{"compound": "Ir₅AuS₈", "space_group": "F-43m", "method": "ML-HSE06", "estimated band-gap energy [eV]": 0.00}
{"compound": "Ba6C2OS", "space_group": "R-3", "method": "ML-HSE06", "estimated band-gap energy [eV]": 0.12}
{"compound": "C₈H₄BrN₂ORb", "space_group": "P2₁/c", "method": "ML-HSE06", "estimated band-gap energy [eV]": 3.46}
{"compound": "MnZnF₅", "space_group": "P2₁/c", "method": "ML-HSE06", "estimated band-gap energy [eV]": 3.86}
{"compound": "Y2SnGe2", "space_group": "P4/mbm", "method": "ML-HSE06", "estimated band-gap energy [eV]": 0.00}
{"compound": "Ca₂SeRhO₆", "space_group": "R-3", "method": "ML-HSE06", "estimated band-gap energy [eV]": 1.18}
{"compound": "Se₂₄IBrF₄₆", "space_group": "R3", "method": "ML-HSE06", "estimated band-gap energy [eV]": 2.60}
{"compound": "Y₃IrPtCs", "space_group": "C2/m", "method": "ML-HSE06", "estimated band-gap energy [eV]": 0.00}